Task: estimate the ML-r2SCAN with HSE06 band edges result for Mg substituting for Ga in ordered Ga₀.₂₅Al₀.₇₅N in Pmn2₁, #31 (remark: further charges may be stable).
Answer: transition level above valence band (+1/0) 0.21 eV

Task: estimate the ML-r2SCAN with HSE06 band edges result for the Ge vacancy in Ba₃Li₂Ga₆Ge₁₀O₃₃ in P1, #1 (remark: further charges may be stable).
Answer: transition level above valence band (+1/0) 1.92 eV

Q: What does ML-r2SCAN with HSE06 band edges give for interstitial Ti in TiBeNi8GeO12 in P-1 (remark: further charges may be stable)?
A: The transition level above valence band (+1/0) is 2.05 eV.

Task: estimate the ML-HSE06 result for Mn on Ca's site in CaCN2 in R-3m (remark: further charges may be stable).
Answer: transition level above valence band (+1/0) 0.79 eV

Task: estimate the ML-r2SCAN with HSE06 band edges result for a native Se interstitial in ordered ZnSe₀.₂S₀.₈ in I-4m2, #119 (remark: further charges may be stable).
Answer: transition level above valence band (+1/0) 0.70 eV

Q: What does ML-r2SCAN with HSE06 band edges give for Sr on Ag's site in Ag3AuSe2 in I4132 (remark: further charges may be stable)?
A: The transition level above valence band (+1/0) is 0.87 eV.

Q: What does ML-HSE06 give for a native N interstitial in Mg₂VN₃ in Cmc2₁, #36 (remark: further charges may be stable)?
A: The transition level above valence band (+1/0) is 0.99 eV.

Task: estimate the ML-r2SCAN with HSE06 band edges result for Ti on Zr's site in ZrO2 in Pca21 (remark: further charges may be stable).
Answer: transition level above valence band (+1/0) 0.73 eV

Task: estimate the ML-r2SCAN with HSE06 band edges result for antisite Te on the Ge sublattice in Na₁₂Mg₈GeTe₁₂ in Im-3, #204 (remark: further charges may be stable).
Answer: transition level above valence band (+1/0) 1.28 eV

Task: estimate the ML-r2SCAN with HSE06 band edges result for a native Na interstitial in NaVTeO₅ in Fm-3m, #225 (remark: further charges may be stable).
Answer: transition level above valence band (+1/0) 2.39 eV

Task: estimate the ML-r2SCAN with HSE06 band edges result for the O vacancy in Ba₂ZnSn₂O₇ in C2/c, #15 (remark: further charges may be stable).
Answer: transition level above valence band (+1/0) 2.23 eV

Q: What does ML-HSE06 give for Ce on Sc's site in Sc2O3 in Ia-3 (remark: further charges may be stable)?
A: The transition level above valence band (+1/0) is 3.28 eV.

Task: estimate the ML-HSE06 result for Al substituting for Zn in ZnGa₂GeN₄ in I-42m, #121 (remark: further charges may be stable).
Answer: transition level above valence band (+1/0) 3.02 eV

Task: estimate the ML-r2SCAN+rVV10 with HSE06 band edges result for vanadium substituting for Hf in Ba₄Ca₂Hf₃Se₁₂ in Pnma, #62 (remark: further charges may be stable).
Answer: transition level above valence band (+1/0) 0.37 eV

Q: What does ML-DD-RSH-CAM give for the N vacancy in CaLa₂Ta₂N₆ in I4/mmm, #139 (remark: further charges may be stable)?
A: The transition level above valence band (+1/0) is 1.18 eV.

Q: What does ML-HSE06 give for antisite Sc on the Na sublattice in NaScZrO₄ in Pmc2₁, #26 (remark: further charges may be stable)?
A: The transition level above valence band (+1/0) is 5.06 eV.